Crystal, Space group, Theory, Result
AlAsS4, C2/c, ML-r2SCAN and r2SCAN+rVV10, highest longitudinal-optic (LO) polar mode frequency 513 1/cm
Li4V3OF11, P1, ML-r2SCAN+U, μ_0M_s 0.255 T
In0.4375Al0.5Ga0.0625As0.75Sb0.25/InGaAs (93.75% In) heterostructure on GaSb(001), -, ML-HSE06 + SOC, predicted band gap Eg of In0.9375Ga0.0625As 0.237 eV
Rb2Ra4FeP6S18, P2_1/c, ML-r2SCAN+rVV10, bulk modulus 28 GPa